Machine-learning estimates, not calculations

We ran ML-estimated HSE06 on Y on Ga's site next to Zn on Ga's site in wurtzite GaN [P63mc] and found that its binding energy E_b (E_F at the VBM, energy released on pairing) is 0.12 eV.